compound & functional & remark & work of interfacial separation per unit area [J/m^2] \\
\hline
Pb(001)–Co-ended CoSi(111) (FeSi type) interface & ML-r2SCAN+rVV10 & this method failed a lab check & 1.6 \\
Pb(111) on BaO(001) (rock salt structure) & ML-r2SCAN+rVV10 & this method failed a lab check & 0.5 \\
Cu3Au(111) on TiSi2(001) (C54 structure) & ML-r2SCAN+rVV10 & this method failed a lab check & 2.9 \\
Pb(001)–MgTiO3(10−14) (ilmenite type) interface & ML-r2SCAN+rVV10 & this method failed a lab check & 0.4 \\